{"compound": "B3ONS2", "space_group": "#12", "system": "nitrogen-on-sulfur antisite defect, defect formation energy minimized over growth conditions", "method": "ML-r2SCAN with HSE06 band edges", "remark": "further charges may be stable", "formation energy with the Fermi level at midgap [eV]": 2.39}
{"compound": "RbNaTe", "space_group": "#129", "system": "substitutional iron impurity at the rubidium site, defect formation energy minimized over growth conditions", "method": "ML-r2SCAN+rVV10 with HSE06 band edges", "remark": "further charges may be stable", "formation energy with the Fermi level at midgap [eV]": 2.12}
{"compound": "K5Sc3I2O14", "space_group": "#225", "system": "vacant iodine site, defect formation energy minimized over growth conditions", "method": "ML-r2SCAN with HSE06 band edges", "remark": "further charges may be stable", "formation energy with the Fermi level at midgap [eV]": 7.31}
{"compound": "Sn3Ge5O12", "space_group": "#205", "system": "substitutional platinum impurity at the tin site, defect formation energy minimized over growth conditions", "method": "ML-r2SCAN with HSE06 band edges", "remark": "further charges may be stable", "formation energy with the Fermi level at midgap [eV]": 2.77}
{"compound": "Rb2LiSc3S6", "space_group": "#160", "system": "rubidium-on-scandium antisite defect, defect formation energy minimized over growth conditions", "method": "ML-r2SCAN+rVV10 with HSE06 band edges", "remark": "further charges may be stable", "formation energy with the Fermi level at midgap [eV]": 2.37}
{"compound": "CrGe53", "space_group": "#216", "system": "substitutional silicon impurity at the germanium site, defect formation energy minimized over growth conditions", "method": "ML-r2SCAN with HSE06 band edges", "remark": "further charges may be stable", "formation energy with the Fermi level at midgap [eV]": 0.01}
{"compound": "Ba2Ge7O16", "space_group": "P-4b2", "system": "Ca on Ba's site, in the growth that favours it most", "method": "ML-r2SCAN with HSE06 band edges", "remark": "further charges may be stable", "formation energy with the Fermi level at midgap [eV]": 0.48}
{"compound": "RbNa2BO3", "space_group": "Pmmn", "system": "Mg on Na's site, in the growth that favours it most", "method": "ML-r2SCAN with HSE06 band edges", "remark": "further charges may be stable", "formation energy with the Fermi level at midgap [eV]": -0.09}
{"compound": "Ba2VN3", "space_group": "#64", "system": "substitutional silicon impurity at the nitrogen site, defect formation energy minimized over growth conditions", "method": "ML-r2SCAN with HSE06 band edges", "remark": "further charges may be stable", "formation energy with the Fermi level at midgap [eV]": 2.94}
{"compound": "CaInAsSe", "space_group": "#160", "system": "substitutional lithium impurity at the calcium site, defect formation energy minimized over growth conditions", "method": "ML-r2SCAN+rVV10 with HSE06 band edges", "remark": "further charges may be stable", "formation energy with the Fermi level at midgap [eV]": 0.31}
{"compound": "BaMg5Bi4", "space_group": "#164", "system": "substitutional thulium impurity at the barium site, defect formation energy minimized over growth conditions", "method": "ML-r2SCAN+rVV10 with HSE06 band edges", "remark": "further charges may be stable", "formation energy with the Fermi level at midgap [eV]": 0.37}
{"compound": "Ba2ZrTe2S2", "space_group": "#139", "system": "zirconium-on-barium antisite defect, defect formation energy minimized over growth conditions", "method": "ML-r2SCAN with HSE06 band edges", "remark": "further charges may be stable", "formation energy with the Fermi level at midgap [eV]": 0.52}